Learned estimates of DFT results for materials that may not exist:

At the ML-HSE06 level, YbPt2AuB (P63mc, #186) shows a predicted bandgap energy of 0.00 eV. According to ML-HSE06, AmPt2Pb5O12 (P-3m1, #164) has a predicted bandgap energy of 0.76 eV. At the ML model of an optimally tuned hybrid level, Ca5Y4Ni6F34 (Pm, #6) shows a predicted bandgap energy of 8.35 eV. At the ML-DD-r2SCANH with spin-orbit coupling level, Ba7ZnTa32O88 (P312, #149) shows a predicted bandgap energy of 5.85 eV.